{"formula": "La₂TaNbC₄", "sg": "P2/m, No. 10", "xc": "ML-r2SCAN", "net moment [μB per atom]": 0.000}
{"formula": "LaMnNiP2", "sg": "I-4m2", "xc": "ML-r2SCAN", "elastic constant (C44) [GPa]": 49.8}